Surrogate-model predictions

We ran estimated HSE06 on F on Se's site next to Ga on Zn's site in zinc-blende ZnSe [F-43m] (remark: shallow levels aren't counted) and found that its transition level below conduction band (+2/0) is 0.81 eV.
When interstitial Ga next to interstitial vanadium (V, which isn't a vacancy) in wurtzite GaN [P63mc] is calculated with surrogate HSE06 (remark: shallow levels aren't counted), the transition level below conduction band (+3/+2) is 1.64 eV.
When Be on Ga's site next to Nb on Ga's site in β-Ga2O3 [C2/m] is calculated with estimated HSE06 (remark: shallow levels aren't counted), the transition level below conduction band (0/-1) is 0.13 eV.
We ran ML-predicted HSE06 on the complex formed by As on the Si site and P on the Si site (As_Si–P_Si) in sinoite (disilicon dinitride oxide) (remark: shallow levels aren't counted) and found that its transition level below conduction band (0/-2) is 1.4 eV.
When the complex formed by Fe on the Al site and Se on the N site (Fe_Al–Se_N) in wurtzite aluminum nitride [P63mc] is calculated with ML-HSE06 (remark: shallow levels aren't counted), the transition level below conduction band (+4/+2) is 5.57 eV.
When the complex formed by N on the O site and Te on the O site (N_O–Te_O) in ferroelectric orthorhombic hafnium oxide is calculated with ML-predicted HSE06 (remark: shallow levels aren't counted), the transition level below conduction band (+5/+3) is 4.85 eV.
We ran ML-estimated HSE06 on the complex formed by Ga on the C site and the Ni interstitial (Ga_C–Ni_i) in 3C-silicon carbide [F-43m] (remark: shallow levels aren't counted) and found that its transition level below conduction band (+1/0) is 1.18 eV.
We ran ML-estimated HSE06 on Sc on Si's site next to Sc on Si's site in α-quartz SiO2 [P3221] (remark: shallow levels aren't counted) and found that its transition level below conduction band (-1/-2) is 4.54 eV.
We ran surrogate HSE06 on the complex formed by Ge on the Zr site and N on the O site (Ge_Zr–N_O) in zircon-type ZrSiO4 (remark: shallow levels aren't counted) and found that its transition level below conduction band (+4/+3) is 5.55 eV.
When the complex formed by Nb on the Ga site and Zr on the Ga site (Nb_Ga–Zr_Ga) in cubic gallium arsenide is calculated with surrogate HSE06 (remark: shallow levels aren't counted), the transition level below conduction band (+2/+1) is 0.97 eV.
We ran surrogate HSE06 on the complex formed by Be on the Mo site and Ge on the Mo site (Be_Mo–Ge_Mo) in 2H-molybdenum disulfide (remark: shallow levels aren't counted) and found that its transition level below conduction band (-2/-3) is 0.23 eV.